Estimates, from a fitted model

# ML-estimated tensile modulus [GPa]
K2CaZr2O6 (C222_1, #20): 130
N0.6P0.4: 290
B6S (R-3m): 430
Re0.17Ti0.83C: 480
Ge12Mo: 140
Ce2Mn2.7Mg0.3Cu9P7: 140
CeO1.62S0.38: 140
MnBa6Ge4: 40
Al2CdGe2: 73
Nb0.108Ti0.432Ta0.22V0.24C: 490
Ta0.25Nb0.75C0.87: 440
C2RhTa3: 340
Hf1.9Zr0.1SnC (P6_3/mmc, #194): 220
Ga1.2Sb0.8Se0.15: 76
Cs0.8K0.2: 2.1
NdGa2Ru: 110
B6Li: 310
FeC2 (Pmmn, #59): 290
Zn3Au2: 80
Mn2C: 260
Al2Ag2S3Se: 55
K3Rb2ZrAs3F24: 20
Hf0.69Mo0.31C (Fm-3m): 460
Ti0.1Ta0.9C: 523
MoC: 546
TiCoGe: 220
LaSi2Bi12MoOs4: 90
Hf0.27Ta0.73C0.94: 500
Ba0.92Ni4Sb9.19Sn2.81: 110
GaSi2N: 200
ZrCoPd: 180
ZrHf4CSi4: 260